Estimated by a model fitted to DFT

- hexagonal Nb3S4(10-10)/cubic TiRu(110) interface: ML-r2SCAN+rVV10 interfacial work of separation 2.39 J/m²
- hexagonal La(0001)/trigonal PdTe2(0001) interface: ML-r2SCAN+rVV10 interfacial work of separation 2.42 J/m²
- hexagonal NbN(10-10)/tetragonal CaZnF4(001) interface: ML-r2SCAN+rVV10 (remark: this method failed a lab check: work of separation) interfacial work of separation 0.71 J/m²
- cubic NbO(100)/cubic SmRh(111) interface: ML-r2SCAN+rVV10 interfacial work of separation 3.54 J/m²
- P-3m1 TiTe2(0001) on Fm-3m Ag(100): ML-r2SCAN+rVV10 interfacial work of separation 1.03 J/m²
- rhombohedral NaErS2(10-14)/tetragonal BaTiO3(110) interface: ML-r2SCAN+rVV10 interfacial work of separation 0.84 J/m²
- cubic Ca3BiN(100)/orthorhombic K2PtS2(001) interface: ML-r2SCAN+rVV10 interfacial work of separation 0.67 J/m²
- tetragonal Ba2Nb5O9(001)/cubic Ti2C(100) interface: ML-r2SCAN+rVV10 interfacial work of separation 3.6 J/m²
- Fm-3m MgO(100) on Pnma AlO2H(100): ML-r2SCAN+rVV10 interfacial work of separation 0.63 J/m²
- R-3m LiPb(10-11) on Pm-3m SrMg(100): ML-r2SCAN+rVV10 interfacial work of separation 1.36 J/m²
- P-6m2 WC(10-11) on Fddd TiGe2(111): ML-r2SCAN+rVV10 interfacial work of separation 3.27 J/m²
- VSi-ended V3Si(001)–Pt3Sn(111) interface: ML-r2SCAN+rVV10 (remark: this method has passed no lab check, and failed one on pairs that react) interfacial work of separation 4.02 J/m²
- orthorhombic YGe(111)/orthorhombic Sb2S3(100) interface: ML-r2SCAN+rVV10 (remark: this method failed a lab check: work of separation) interfacial work of separation 0.97 J/m²
- tetragonal Y2BiO2(101)/TaN(11-20) (P-62m) interface: ML-r2SCAN+rVV10 interfacial work of separation 1.4 J/m²
- monoclinic Bi2O3(010)/cubic SrO(100) interface: ML-r2SCAN+rVV10 interfacial work of separation 0.41 J/m²
- hexagonal YCu5(10-10)/cubic La(111) interface: ML-r2SCAN+rVV10 interfacial work of separation 2.5 J/m²